Machine-learning estimates, not calculations

ML-estimated DFT-HSE06 gives a hafnium substitutional on aluminum complexed with a manganese substitutional on aluminum (Hf_Al–Mn_Al) in AlN an E_bind (positive if bound) for (Hf_Al–Mn_Al) (q = -1) formed from Hf_Al (q = 0) + Mn_Al (q = -1) of 0.55 eV. ML-estimated DFT-HSE06 predicts that an aluminum substitutional on tungsten complexed with a chlorine substitutional on selenium (Al_W–Cl_Se) in 2H-WSe₂ has an E_bind (positive if bound) for neutral pair from neutral constituents of 2.18 eV. surrogate DFT-HSE06 predicts that an iron substitutional on aluminum complexed with a zinc substitutional on aluminum (Fe_Al–Zn_Al) in sapphire (Al₂O₃) has an E_bind (positive if bound) for (Fe_Al–Zn_Al) (q = +1) formed from Fe_Al (q = +1) + Zn_Al (q = 0) of 0.63 eV. estimated DFT-HSE06 predicts that B on Ge's site next to Zn on Ge's site in diamond-cubic Ge (Fd-3m) has an E_bind (positive if bound) for n-type limit, EF = Ec of -0.6 eV. ML-DFT-HSE06 predicts that a carbon substitutional on boron complexed with chlorine at an interstitial site (C_B–Clᵢ) in hexagonal BN has an E_bind (positive if bound) for (C_B–Clᵢ) (q = +1) formed from C_B (q = +1) + Clᵢ (q = 0) of 0.95 eV. ML-estimated DFT-HSE06 gives an arsenic substitutional on oxygen complexed with chromium at an interstitial site (As_O–Crᵢ) in MgO an E_bind (positive if bound) for p-type limit, EF = Ev of -2.44 eV. ML-DFT-HSE06 predicts that nickel at an interstitial site complexed with nickel at an interstitial site (Niᵢ–Niᵢ) in cubic BAs has an E_bind (positive if bound) for (Niᵢ–Niᵢ) (q = 0) formed from Niᵢ (q = 0) + Niᵢ (q = 0) of 0.15 eV. ML-predicted DFT-HSE06 predicts that a carbon substitutional on lanthanum complexed with an antimony substitutional on lanthanum (C_La–Sb_La) in hexagonal La₂O₃ has an E_bind (positive if bound) for neutral pair from neutral constituents of 1.31 eV. surrogate DFT-HSE06 gives Nb on Cd's site next to a vacancy of Te in zinc-blende CdTe (F-43m) an E_bind (positive if bound) for (Nb_Cd–v_Te) (q = 0) formed from Nb_Cd (q = 0) + v_Te (q = 0) of 0.39 eV. surrogate DFT-HSE06 predicts that Ga on In's site next to Si on In's site in zinc-blende InP (F-43m) has an E_bind (positive if bound) for EF = Ev + Eg/2 of -0.04 eV. ML-predicted DFT-HSE06 gives a lutetium substitutional on silicon complexed with the oxygen self-interstitial (Lu_Si–Oᵢ) in α-quartz SiO₂ (P3₂21) an E_bind (positive if bound) for (Lu_Si–Oᵢ) (q = -3) formed from Lu_Si (q = -1) + Oᵢ (q = -2) of -0.76 eV. ML-DFT-HSE06 gives Cl on O's site next to Sn on Zr's site in monoclinic ZrO2 (P21/c) an E_bind (positive if bound) for (Cl_O–Sn_Zr) (q = +3) formed from Cl_O (q = +3) + Sn_Zr (q = 0) of 0.29 eV.